Surrogate-model predictions

With ML-DFT-HSE06, we obtain for a complex of substitutional cadmium on the aluminum site and substitutional nitrogen on the oxygen site in corundum (alumina) an association energy (> 0 is attractive) for Cd_Al′ + N_O• -> (Cd_Al-N_O)× of 1 eV.